Estimated by a model fitted to DFT

Q: What does ML-HSE06 give for Ba on Hf's site next to Te on O's site in baddeleyite-type HfO2?
A: The neutral binding energy is 3.25 eV.

Q: What does surrogate HSE06 give for Nb migration by the vacancy mechanism in SiC (space group F-43m) (3C, on C's site, paired with a vacancy of C, charge -1)?
A: The diffusion barrier is 5.11 eV.

Task: estimate the ML-estimated HSE06 result for one N atom in place of a host O atom immediately neighbouring an interstitial Na atom in monoclinic ZrO2 (space group P21/c).
Answer: binding energy (positive if they attract) (N_O(-1) + Na_i(+1) → N_O–Na_i(0)) 0.34 eV

Q: What does ML-HSE06 give for the Ag_Ga-Zr_Ga complex in β-Ga2O3?
A: The energy released by the reaction Ag_Ga(0) + Zr_Ga(+1) → Ag_Ga–Zr_Ga(+1) is 0.17 eV.

Q: What does ML-estimated HSE06 give for a single Ti atom replacing Ge and the Ca_Ge substitutional defect side by side in quartz-type GeO2 (remark: shallow levels aren't counted)?
A: The +2/+1 ionization level above the VBM is 0.55 eV.

Q: What does ML-HSE06 give for a nearest-neighbor pair of substitutional Sr on the B sublattice and Ga in place of one B atom in h-BN (space group P63/mmc)?
A: The fixed-charge binding energy for Ga_B(0) + Sr_B(-1) → Ga_B–Sr_B(-1) is 0.38 eV.

Q: What does surrogate HSE06 give for Al occupying one Hf site and one Ti atom in place of a host Zr atom side by side in HfZrO4 (space group Pc) (an ordered alloy) (remark: shallow levels aren't counted)?
A: The position of the +2/+1 level above the VBM is 0.38 eV.

Task: estimate the ML-estimated HSE06 result for the first-neighbour pair formed by Si substituting for P and an extra H atom between lattice sites in zinc-blende InP.
Answer: pair binding energy at total charge 0 0.84 eV

Q: What does ML-predicted HSE06 give for the Sc-on-Si substitution as a nearest neighbour of C on the O sublattice in α-quartz SiO2?
A: The binding energy (attraction positive) for C_O(+1) + Sc_Si(-1) → C_O–Sc_Si(0) is 2.26 eV.

Task: estimate the ML-HSE06 result for one O atom in an interstitial position and one Cl atom in place of a host O atom on neighbouring sites in cubic In2O3.
Answer: binding energy (positive if they attract) (between neutral defects) 0.11 eV

Q: What does estimated HSE06 give for the H_i defect next to one Sc atom in place of a host Al atom in α-Al2O3 (remark: shallow levels aren't counted)?
A: The distance of the +1/-1 level below the conduction band is 2.9 eV.

Q: What does surrogate HSE06 give for Ca on the Zn site paired with a vacancy on the Zn site in zinc-blende ZnSe (space group F-43m)?
A: The binding energy (positive if they attract) (Ca_Zn(0) + v_Zn(-1) → Ca_Zn–v_Zn(-1)) is 0.33 eV.